# Predictions of a model fitted to DFT for possibly hypothetical materials

ML-r²SCAN gives amorphous gallium-germanium-arsenic-selenium (33 at.% Ga, 8 at.% Ge, 29 at.% As and 30 at.% Se) (remark: a learned potential made the glass) a low-frequency dielectric constant of 14.7.
ML-RPBE gives the (110) surface of TaMn (Pm-3m) a RPBE ΔE_ads(*H) of -0.90 eV.
an ML model of the study of a defect (r2SCAN+rVV10, against HSE06's band edges, with one trapped carrier's self-interaction removed) gives N on As's site in As2Se3 (P21/c) (remark: further charges may be stable) a defect formation energy at mid-gap under the most favorable growth conditions of 2.27 eV.
ML-GGA-PBEsol gives MoN2Zr2 (P4/nmm) a predicted energy gap of 0.00 eV.
ML-r2SCAN+rVV10 predicts that K2S3Sb2Te (P1) has a mh* of 0.94 mₑ.
ML-r²SCAN gives a neutral N vacancy in La3ZrN4 (P-1) (N-rich) a formation energy of 3.59 eV.
ML-r²SCAN gives amorphous Si19.2B10.7P4.5O65.6 (remark: a learned potential made the glass) a low-frequency dielectric constant of 3.80.
ML-r2SCAN+rVV10 with HSE06 band edges gives I4/mcm CuAl2(110) on P-4m2 AlGaAs2(112) [zincblende (110)], fit 2 (remark: this method failed a lab check) a Schottky barrier height for electrons of 0.93 eV.
ML-r2SCAN with HSE06 band edges predicts that a Mg monovacancy in MgS2Sn (Pnma) (in the growth limit that most favours this defect) (remark: further charges may be stable) has a formation energy ΔEf with the Fermi level at the center of the bandgap of 0.78 eV.
ML-r2SCAN+rVV10 predicts that cubic HoTl (111) with a fcc silver (111) overlayer (remark: this method failed a lab check) has a work of separation of 1.99 J m-2.
ML-r²SCAN gives C49-TiSi2 on O-terminated diamond(111) an areal energy density of the interface of -5.16 J m-2.
ML-r2SCAN with HSE06 band edges gives O-site F in AlO3Si (P-31m) (in the growth limit that most favours this defect) (remark: further charges may be stable) a formation energy ΔEf with the Fermi level at the center of the bandgap of 1.78 eV.
ML-r2SCAN+rVV10 with HSE06 band edges gives iridium oxide (110)/1L α-In2Se3 (tetrahedral indium down) (remark: this method failed a lab check) a Schottky barrier height for electrons of 0.74 eV.
ML-r²SCAN predicts that GaRhZr2 (P21/m) has a Drude plasma frequency of 2.85 eV.
ML-r2SCAN with HSE06 band edges gives diamond (100) covered by Sc5Si3 (remark: this method failed a lab check) a Schottky barrier height for electrons of 3.96 eV.
ML-r²SCAN gives C3CuMn27Si5Ti (P-6m2) a shear modulus of 81 GPa.